Predictions of a model fitted to DFT for known or invented materials (not first-principles results).

With ML-r2SCAN+U, we obtain for ZnMnO$_3$ (P2$_1$/c) a ΔE to next VB (same spin) of 0.006 eV.

With ML-r2SCAN+U, we obtain for TiCrLuO$_5$ (Pbam) a ΔE to next VB (same spin) of 0.000 eV.

Calculations on CsAg₃Mn(CP)₆ (P312, trigonal) with ML-r²SCAN yield a ΔE to next VB (same spin) of 0.015 eV.

With ML-r2SCAN+rVV10, we obtain for CoZnS$_2$ (I-42d) a ΔE to next VB (same spin) of 0.033 eV.

Calculations on CeGd₃Mg₂Sn₄Se₁₂ (P1̄, triclinic) with ML-r2SCAN+rVV10 yield a ΔE to next VB (same spin) of 0.169 eV.

Calculations on USnK$_2$Te$_4$ (P2/m) with ML-r2SCAN+rVV10 yield a ΔE to next VB (same spin) of 0.269 eV.

With ML-r²SCAN, we obtain for NpNF (R-3m) a ΔE to next VB (same spin) of 0.057 eV.

With ML-r²SCAN, we obtain for Cr$_2$Cs$_2$TeSe$_3$ (P-3) a ΔE to next VB (same spin) of 0.019 eV.

Calculations on PdMnTlF$_5$ (Imma) with ML-r2SCAN+U yield a ΔE to next VB (same spin) of 0.340 eV.

Calculations on Ru$_3$Br$_2$Cl$_4$O$_3$ (P-1) with ML-r2SCAN+rVV10 yield a ΔE to next VB (same spin) of 0.010 eV.

Calculations on FeMnNa$_4$Cl$_2$O$_{12}$ (P2$_1$/c) with ML-r²SCAN yield a ΔE to next VB (same spin) of 0.009 eV.

Calculations on Ti$_2$Cr$_3$Mn$_3$O$_{16}$ (P1) with ML-r2SCAN+U yield a ΔE to next VB (same spin) of 0.066 eV.